About these data: all values are estimated by a machine-learned model of the named method and are neither calculated nor measured. Some random noise has been added.

Property: complex binding energy (energy released on pairing) for neutral defects; system: the O_i–Co_i pair in 2H-MoS2; ML-estimated HSE06 value: 0.70 eV.
Note on Pt(i)-Ta(i) in hafnon (hafnium silicate): E_b (neutral defects, positive if bound) with ML-estimated HSE06 is about 2.67 eV.
The binding energy (positive if they attract) (between neutral defects) for interstitial Co neighboring substitutional W on the Ga site in gallium phosphide (GaP), according to ML-estimated HSE06, is about 1.2 eV.
The value we adopt for the ML-estimated HSE06 binding energy (positive if they attract) (between neutral defects) of As on Zn's site next to interstitial Au in InGaZnO4 (P2/m, an ordered alloy) is 1.6 eV.
The ML-estimated HSE06 data give the pairing energy for neutral pair from neutral constituents (positive means attraction) for a pair made of a vacant In site and an Ag atom occupying a Zn lattice site in InGaZnO₄ (P2/m, #10, an ordered alloy) as 0.85 eV.
For the Mn–Mo complex (Mn_i–Mo_Al) in B3 AlAs, we find the ML-estimated HSE06 E_b (energy released on pairing) for neutral defects to be 1.8 eV.
For a boron–strontium defect pair (B<sub>i</sub>–Sr<sub>Si</sub>) in zircon-type HfSiO<sub>4</sub>, we find the ML-estimated HSE06 binding energy (positive if they attract) (between neutral defects) to be about 9.5 eV.
In this work, the E$_{b}$ for neutral pair from neutral constituents (positive means attraction) for a complex of Si at the Ge position and a S interstitial defect in rutile germania at the ML-estimated HSE06 level is 0.9 eV.
According to ML-estimated HSE06, the binding energy (positive if they attract) (between neutral defects) for a substitutional W impurity at the Cu site adjacent to an Al interstitial defect in cuprite copper(I) oxide equals about 2.2 eV.
When Ba at the Zn position complexed with Se at the O position in IGZO (P2/m, an ordered alloy) is treated with ML-estimated HSE06, the binding energy for neutral pair from neutral constituents (positive = bound) is -0.4 eV.
In the case of the niobium adatom and an adsorbed niobium atom on neighbouring sites in 1L-MoTe2, the pair dissociation energy (energy needed to split the neutral pair into isolated neutral defects) from ML-estimated HSE06 is 2.5 eV.
The entry for the Ag<sub>i</sub>–Sb<sub>As</sub> pair in CuAu-I ordered In<sub>0.5</sub>Ga<sub>0.5</sub>As (P-4m2, ordered alloy) records the ML-estimated HSE06 binding energy E<sub>b</sub> (energy cost of separating the pair) for neutral defects as 0.3 eV.
For an O–Si defect pair (Oᵢ–Si_O) in hexagonal lanthana (P3̄m1), ML-estimated HSE06 gives the binding energy (isolated defects minus complex) for neutral pair from neutral constituents as 2.7 eV.
Q: What is the ML-estimated HSE06 binding energy (positive if they attract) (between neutral defects) for Cuᵢ-Tiᵢ in monoclinic Ga₂O₃? A: about -0.7 eV.
The ML-estimated HSE06 value of the binding energy (neutral pair relative to its separate neutral parts, positive if bound) for one oxygen atom in place of a host Se atom and silicon substituting for Se on neighbouring sites in 1L-MoSe2 is -0.11 eV.
When interstitial N next to interstitial Ru in anatase TiO2 (I41/amd) is treated with ML-estimated HSE06, the binding energy of the complex (positive if bound) for neutral defects is about 3.68 eV.
